Properties predicted by machine learning for materials that may not exist.

Calculations on TiNi15Cu4 intermetallic (space group #123) with ML-r2SCAN meta-GGA yield a states at the Fermi level of 0.8 per eV per atom.